Estimates for ideal, clean interfaces

- R3m BaTiO3(11-20) on Pm-3m Mg3NF3(100): ML-predicted r²SCAN+rVV10 interfacial work of separation 0.84 J/m2
- SrPd₅(0001) grown on MnPS₃(001): ML-predicted r²SCAN+rVV10 (remark: this method failed a lab check: work of separation) interfacial work of separation 1.3 J/m2